Values estimated by a neural network for known or invented materials (not calculations)

formula  theory  remark  work of separation [J/m²]
NiSi(111)/Ga(010) interface  ML-r2SCAN+rVV10  this method failed a lab check  2.34
RuO2(100)/Ca(001) interface  ML-r2SCAN+rVV10  this method failed a lab check  4.12